Q: What does ML-r²SCAN+rVV10 with HSE06 band edges give for 1L-MoSSe (Se side down) on a RhTe2 electrode (remark: this method failed a lab check)?
A: The electron barrier is 1.19 eV.

Q: What does ML-r²SCAN+rVV10 with HSE06 band edges give for 1L-WSe2 on an In(001) electrode (remark: this method failed a lab check)?
A: The electron barrier is 0.67 eV.

Task: estimate the ML-r²SCAN+rVV10 with HSE06 band edges result for monolayer PtTe2 on HfN(100) (remark: this method failed a lab check).
Answer: electron barrier 0.69 eV

Task: estimate the ML-r²SCAN+rVV10 with HSE06 band edges result for 1L-α-In2Se3 (tetrahedral In down) on a RhTe2 electrode (remark: this method failed a lab check).
Answer: electron barrier 0.99 eV

Task: estimate the ML-r²SCAN+rVV10 with HSE06 band edges result for 1L-WS2 on a NbSe2 electrode (remark: this method failed a lab check).
Answer: electron barrier 1.75 eV

Task: estimate the ML-r²SCAN+rVV10 with HSE06 band edges result for monolayer WS2 on TiN(100) (remark: this method failed a lab check).
Answer: electron barrier 0.12 eV

Q: What does ML-r²SCAN+rVV10 with HSE06 band edges give for monolayer PbI2 on Pt(100) (remark: this method failed a lab check)?
A: The electron barrier is 0.93 eV.

Task: estimate the ML-r²SCAN+rVV10 with HSE06 band edges result for 1L-GeSe on a Ti3C2Cl2 electrode (remark: this method failed a lab check).
Answer: electron barrier 1.33 eV

Task: estimate the ML-r²SCAN+rVV10 with HSE06 band edges result for monolayer SnSe2 on Bi(0001) (remark: this method failed a lab check).
Answer: electron barrier 0.11 eV

Q: What does ML-r²SCAN+rVV10 with HSE06 band edges give for monolayer GaSe on VN(100) (remark: this method failed a lab check)?
A: The electron barrier is 0.54 eV.

Task: estimate the ML-r²SCAN+rVV10 with HSE06 band edges result for 1L-MoSSe (Se side down) on a Nb(110) electrode (remark: this method failed a lab check).
Answer: electron barrier 0.88 eV

Q: What does ML-r²SCAN+rVV10 with HSE06 band edges give for 1L-ZrSe2 on a CoSi2(110) electrode (remark: this method failed a lab check)?
A: The electron barrier is 0.34 eV.